Na8SnN4 (Fd-3m); ML-r2SCAN+rVV10; vibrational contribution to the free energy at 100 K: 43 meV/atom
BrPd₂O₄ (I4₁/a); ML-r2SCAN; vibrational contribution to the free energy at 100 K: 61 meV/atom
Sr₃Sn₂MoO₉ (C2/m); ML-r2SCAN+U; vibrational contribution to the free energy at 100 K: 55 meV/atom
K₂Mn₂SeS₃ (I4̄2d); ML-r2SCAN+rVV10; vibrational contribution to the free energy at 100 K: 26 meV/atom
BaRh₂O₆ (P3̄1m); ML-r2SCAN; vibrational contribution to the free energy at 100 K: 62 meV/atom
BaCo₂Fe(PO₄)₃ (Imma); ML-r2SCAN+U; vibrational contribution to the free energy at 100 K: 84 meV/atom
Sr2LaMoO5N (Cmc21); ML-r2SCAN; vibrational contribution to the free energy at 100 K: 54 meV/atom
Mg2Bi4B3 (Pnnm); ML-r2SCAN; vibrational contribution to the free energy at 100 K: 43 meV/atom
TlInTe2 (P-6m2); ML-r2SCAN+rVV10; vibrational contribution to the free energy at 100 K: 1 meV/atom
SrEu₃Zn₂Te₂S₁₀ (Cmc2₁); ML-r2SCAN+rVV10; vibrational contribution to the free energy at 100 K: 26 meV/atom
PtIrF₆ (R3̄); ML-r2SCAN+U; vibrational contribution to the free energy at 100 K: 52 meV/atom
CoAl2Si2 (Pbam); ML-r2SCAN; vibrational contribution to the free energy at 100 K: 49 meV/atom
Y₆PoTe₅ (I4̄2d); ML-r2SCAN+rVV10; vibrational contribution to the free energy at 100 K: 13 meV/atom
IrSbSe4 (C2/m); ML-r2SCAN+rVV10; vibrational contribution to the free energy at 100 K: 25 meV/atom
Cs4Be3O5 (C2/c); ML-r2SCAN; vibrational contribution to the free energy at 100 K: 59 meV/atom
Sc₂CdS₄ thiospinel; ML-r2SCAN; vibrational contribution to the free energy at 100 K: 36 meV/atom